Surrogate-model predictions

ML-estimated HSE06 run on monoclinic hafnium oxide, complex of interstitial chromium and interstitial vanadium (remark: shallow levels aren't counted) finished: (4+/3+) charge transition level above the VBM = 2.25 eV
surrogate HSE06 run on 4H-silicon carbide, complex of substitutional tellurium on the carbon site and interstitial nickel (remark: shallow levels aren't counted) finished: (2+/1+) charge transition level above the VBM = 1.89 eV